Ba5Sr2Sb6 shows an ML-estimated thermal conductivity of around 1.61 W m⁻¹ K⁻¹.
K2NaBrO shows an ML-estimated thermal conductivity of around 1.28 W m⁻¹ K⁻¹.
Be2.95Sr0.05N2 shows an ML-estimated thermal conductivity of around 30.1 W m⁻¹ K⁻¹.
LiY0.22Lu0.78F4 shows an ML-estimated thermal conductivity of around 4.02 W m⁻¹ K⁻¹.